# ML estimates

formula  symmetry  functional  remark  result
MgBi4Se2S5  Pc  ML-r2SCAN+rVV10  -  CBM effective mass 0.32 mₑ
hexagonal DySMg  P-62m, #189  ML-r2SCAN  4f levels left out  predicted band gap E_g 0.00 eV
Gd2SiO5 (10-1) [P21/c] covered by Lu (0001) [P63/mmc]  -  ML-r2SCAN+rVV10 with HSE06 band edges  this method failed a lab check; 4f levels left out  n-type barrier height 1.51 eV
non-crystalline Ga0.77Zr0.19Nb0.04O1.64  -  ML-r2SCAN with HSE06's shift  a learned potential made the glass; this method failed a lab check  predicted optical band gap E_g from the Tauc plot 4.23 eV
CdSeTe (Te content 25%)/InGaAs (In content 87.5%) heterojunction, strained to GaSb (110)  -  ML-HSE06 + spin-orbit coupling  this method failed a lab check  VBO (CdSe0.75Te0.25 relative to In0.875Ga0.125As) -0.48 eV
tetragonal Ti5InBi2  I4/mcm, #140  ML-r2SCAN, quasi-harmonic to first order  -  average linear CTE at 300 K (r2SCAN) 11.0 ×10⁻⁶ K⁻¹
non-crystalline As–Se–S (20 at.% As, 70 at.% Se and 10 at.% S)  -  an ML model of a learned potential  -  ρ 3.96 g/cm³
tetragonal Ba6Nb2In3Si7Ru6  P-4m2, #115  ML-r2SCAN  -  ω_p 2.23 eV